Estimates from a network trained on simulations for possibly hypothetical materials (not calculations):

- C1 Cu14 Ge1 Mn8 in P-3: ML-r2SCAN shear modulus of elasticity 50 GPa
- Se-As-Ga glass (31 at.% As and 19 at.% Ga, balance Se): ML-r²SCAN+rVV10 (remark: a learned potential made the glass) per-atom formation energy -0.27 eV/atom
- amorphous Ta0.6La0.4O2.1/GaN gate stack: ML-r²SCAN with hybrid band edges (remark: a learned potential made the glass; this method failed a lab check) conduction band offset (CBO, Ta0.6La0.4O2.1 relative to GaN) 1.69 eV
- Ag2 Hg5 Sb4(1 0 0) in P-42m: ML-r2SCAN surface energy per unit area 0.27 J m⁻²